Calculated results with some random noise added

Au [Fm-3m], Al on Au moving with a neighbouring V_Au, fcc
functional: approximate r2SCAN
migration enthalpy (in all three dimensions): 0.5 eV

Al2O3 [C2/m], Hf migration by the interstitial mechanism, θ-phase, charge +4
functional: approximate r2SCAN
remark: The lowest form distorts the whole of the smaller supercell, so paths through it had only the larger one's lighter search; In r2SCAN a form with the displaced host atom further from the guest, or the host further rearranged, lies up to 0.3 eV below the lowest compact form
migration enthalpy (along [0 1 0]): 1.77 eV

ZnTe [F-43m], Ga on the Zn site paired with a Zn vacancy in charge state -1, zinc-blende
functional: approximate r2SCAN
migration barrier (in all three dimensions): 1.77 eV

SnO2 [P42/mnm], Au migration by the interstitial mechanism, rutile, charge +3
functional: approximate r2SCAN
diffusion barrier (along [0 0 1]): 1.52 eV

In2O3, Mo interstitial [+3], bixbyite, unpaired electrons: 3
functional: approximate r2SCAN
remark: At the lowest form or the saddle a carrier is only weakly bound, and spreads over much of the supercell
rate-limiting migration barrier (in all three dimensions): 2.34 eV

hexagonal La2O3, Ge on the La site paired with a La vacancy [-2]
functional: approximate r2SCAN
remark: The lowest form's or the saddle's largest moves, in the smaller cell and then in HSE06, add up to over 0.8 Å, so HSE06's value is less sure
migration enthalpy (within the (0 0 1) plane): 2.06 eV

rhombohedral YOF, interstitially diffusing Cr carrying total charge +3, unpaired electrons: 3
functional: approximate HSE06
remark: r2SCAN's barrier changed by +0.56 eV from the smaller supercell to the larger, so it may not be converged in the cell's size; In r2SCAN the search met a form with two or more host atoms on other elements' sites, 2.6 eV under the path's top
activation energy for migration (within the (0 0 1) plane): 2.9 eV

LiTaO3 [R3c], hafnium migration by the interstitial mechanism, rhombohedral, charge +4
functional: approximate HSE06
kinetic barrier to long-range diffusion (within the (0 0 1) plane): 4.75 eV

Cu [Fm-3m], Mn migration by the vacancy mechanism, fcc, on Cu's site, paired with a vacancy of Cu
functional: approximate r2SCAN
migration barrier (in all three dimensions): 0.5 eV

Si2N2O [Cmc21], interstitial Be diffusion, orthorhombic, charge +2
functional: approximate r2SCAN
hopping barrier for long-range diffusion (along [0 0 1]): 0.95 eV

ZrO2 [P21/c], Co interstitial carrying total charge +2, monoclinic, unpaired electrons: 1
functional: approximate r2SCAN
remark: If the spin changes on the way, to 3 unpaired electrons, the barrier in r2SCAN could be as low as 2.90 eV; If the spin changes on the way, to 3 unpaired electrons, the barrier in HSE06 could be as low as 2.59 eV
rate-limiting migration barrier (along [1 0 1]): 3.2 eV

SiC, +2 state of Fe in interstitial configuration, 4H
functional: approximate r2SCAN
remark: At the highest saddle the closed shell isn't the lowest electronic state; If the spin changes on the way, to 4 unpaired electrons, the barrier in r2SCAN could be as low as 2.48 eV; If the spin changes on the way, to 4 unpaired electrons, the barrier in HSE06 could be as low as 2.27 eV; If the spin changes on the way, to 2 unpaired electrons, the barrier in r2SCAN in the smaller cell could be as low as 2.63 eV
hopping barrier for long-range diffusion (within the (0 0 1) plane): 2.77 eV

zinc-blende ZnSe, Be_Zn + V_Zn complex carrying total charge -2
functional: approximate r2SCAN
diffusion barrier (in all three dimensions): 1.87 eV

WS2 [P63/mmc], Cl interstitial carrying total charge -1, bulk 2H
functional: approximate HSE06
remark: r2SCAN's barrier changed by -0.32 eV from the smaller supercell to the larger, so it may not be converged in the cell's size
kinetic barrier to long-range diffusion (within the (0 0 1) plane): 1.85 eV

ZrSiO4 [I41/amd], vanadium migration by the interstitial mechanism, zircon-type, charge +2, unpaired electrons: 3
functional: approximate r2SCAN
migration barrier E_m in the [0 0 1] direction: 1.1 eV

quartz-type GeO2, Ta interstitial, q = +2, unpaired electrons: 1
functional: approximate HSE06
remark: In r2SCAN a form with the displaced host atom further from the guest, or the host further rearranged, lies up to 0.3 eV below the lowest compact form
long-range migration barrier (along [0 0 1]): 1.25 eV